ML-r2SCAN with HSE06 band edges gives Au3In on Ga2AsSb(001) (remark: this method failed a lab check) a Schottky barrier height for electrons of 0.2 eV. ML-r2SCAN+U predicts that Ba2FeO4 [P21/c] (remark: without LO-TO splitting) has a highest optical phonon frequency at Γ of 729 cm-1. ML-DFT (r2SCAN) gives YNi2P2 [I4/mmm] a formation energy from the elements of -1.1 eV/atom. ML-r2SCAN+rVV10 gives a-SiO2–P2O5–MgO–K2O (81.3 mol% SiO2, 5.9 mol% P2O5, 11.8 mol% MgO, 1.1 mol% K2O) (remark: a learned potential made the glass) a density (d) of 2.3 g/cm³. ML-DFT (r2SCAN) gives Rh3Pd in contact with amorphous ZrO2 (remark: a learned potential made the glass) a rigid work of separation of 1.5 J/m². ML-DFT (r2SCAN) predicts that Cd and Al on each other's sites in AlCd3 [P63/mmc] (charge: 0) has a site-exchange energy for two neighboring atoms of 0.1 eV. ML-DFT (r2SCAN) gives a dilute Cr solute in α-Ta an enthalpy of dissolution of the solute from its elemental form of 0.5 eV. ML-DFT (r2SCAN) predicts that La5Cu [Cmce] has an intraband plasma frequency of 2.7 eV. ML-r2SCAN+rVV10 gives TbScGeO5 [P-1] a formation energy from the elements of -3.2 eV/atom. ML-r2SCAN+rVV10 predicts that Mo(110)/B-terminated aluminium diboride-structured HfB2(0001) (remark: this method failed a lab check) has an ideal work of separation (W_sep) of 6.1 J/m². ML-r2SCAN with HSE06 band edges predicts that substitutional aluminum on the magnesium site in clinopyroxene CaMgGe2O6 (in the growth limit that most favours this defect) (remark: further charges may be stable) has a defect formation energy with E_F halfway between the VBM and CBM of -0.6 eV. ML-r2SCAN+U gives Na3LiSi6Ni6O20 [R3m] (remark: without LO-TO splitting) a highest optical phonon frequency at Γ of 1062 cm-1. ML-HSE06+SOC predicts that In0.75Al0.25Sb/In0.4375Al0.5625Sb on GaSb(001) (remark: this method failed a lab check) has a valence band offset ΔE_v (positive if lower in In0.4375Al0.5625Sb) of 0.2 eV. ML-r2SCAN with HSE06 band edges predicts that substitutional selenium on the sulfur site in KInS2 [R-3m] (in the growth limit that most favours this defect) (remark: further charges may be stable) has a defect formation energy with E_F halfway between the VBM and CBM of 0.2 eV. ML-r2SCAN+U predicts that Tl2CdNiF6 [Fm-3m] has an electron band mass of 0.6 m_0. ML-r2SCAN+rVV10 predicts that Mg4RuIn8Sn3As16 [I-4m2] (temperature: 300) has a mean κ_lat at 300 K with no phonon–isotope scattering (r2SCAN phonon BTE) of 8 W m⁻¹ K⁻¹. ML-DFT (r2SCAN) predicts that In and Ga on each other's sites in ordered Ga0.25In0.75N [Cm] (charge: 0) has a site-exchange energy for two neighboring atoms of -0.4 eV. ML-r2SCAN+rVV10 gives ordered InSb0.125As0.875 [P3m1] a predicted band gap of 0.0 eV. ML-r2SCAN+rVV10 predicts that the orthorhombic SrH2(011)/cubic Sc3InN(110) interface (remark: this method failed a lab check) has a separation work of 1.5 J/m². ML-DFT (r2SCAN) predicts that crystalline Zr3YC4 in contact with amorphous ZrO2 (remark: a learned potential made the glass) has a rigid work of separation of 3.9 J/m². ML-r2SCAN+rVV10 gives Sc4In6Pt5Se25 [R-3m] a bulk modulus B_0 of 45 GPa. ML-DFT (r2SCAN) gives Al alloyed with In (T = 900 K) a grain-boundary segregation free energy ΔG_seg of -0.5 eV. ML-r2SCAN+rVV10 gives a-TeO2–B2O3–BaO (58 mol% TeO2, 18.3 mol% B2O3, 23.7 mol% BaO) (remark: a learned potential made the glass) a modulus of elasticity in tension of 38 GPa. ML-r2SCAN+rVV10 predicts that amorphous Mo30Nb30Si23La17 oxide (remark: a learned potential made the glass) has a modulus of elasticity in tension of 56 GPa.